Q: What is the ML-estimated direct bandgap of MgSnAs0.2P1.8?
A: 2.12 electronvolts.
% AuHoSrS$_{3}$: ML-estimated minimum direct gap = 2.47 eV